Estimates from a network trained on simulations for known or invented materials (not calculations)

According to ML-r²SCAN, lithium in tungsten at 550 K has an intergranular segregation free energy of -0.8 eV. At the ML-r2SCAN+U level, SrWSiO5 (No. 15) (remark: without LO-TO splitting) shows a maximum zone-center phonon frequency (no LO-TO splitting) of 961 cm^-1. At the ML-r2SCAN+rVV10 with HSE06 band edges level, the cubic HfO2 (110)/Sr4As2O (001) interface shows a valence band offset (film relative to the substrate) of -3.2 eV. At the ML-r2SCAN with HSE06 band edges level, a Pd5B2/AlGaN2 (000-1) stack (remark: this method failed a lab check) shows an Ec − EF at the interface of 2.0 eV. According to ML-r2SCAN+rVV10 with HSE06 band edges, a film of WN (10-12) on LiF (100) (remark: this method failed a lab check) has an Ec − EF at the interface of 4.9 eV. At the ML-r²SCAN level, Sc4Pd2PtAu (No. 166) shows a bulk modulus B of 126 GPa. According to ML-r²SCAN, Sr16AgIr3Ru3Rh (No. 123) has an E_form of -0.1 eV/atom. According to ML-r²SCAN, NaH2AsO4 (No. 14) has a predicted Eg of 4.6 eV. At the ML-r²SCAN level, Mn4AlV8B6C4 (No. 115) shows an E_form of -0.6 eV/atom. According to ML-r2SCAN+rVV10, bilayer SiH (remark: this method failed a lab check) has a work of separation of 0.16 J/m^2. At the ML-r²SCAN level, Sc2Fe33Si16 (No. 65) shows a direction-averaged coefficient of linear thermal expansion (CLTE) at 300 K of 10 ppm/°C. At the ML-r²SCAN level, a-P19S8Se73 (remark: a learned potential made the glass) shows a static relative permittivity of 9. According to ML-r2SCAN+rVV10 with HSE06 band edges, a Cr (110) contact to ML PtTe2 (remark: this method failed a lab check) has an Ec − EF at the interface of 1.0 eV. According to ML-r²SCAN, the AuScO2 (10-11) surface (No. 194) (from the bulk band edges) has an E_vac − E_VBM of 4.0 eV. At the ML-r2SCAN+rVV10 level, a tetragonal YSi2 (001)/BaSnO3 (100) stack (remark: this method failed a lab check) shows a work of separation of 2.1 J/m^2. According to ML-r2SCAN+rVV10 with HSE06 band edges, Sb (0001) bonded to rock salt-structured BaO (110) has an Ec − EF at the interface of 0.9 eV.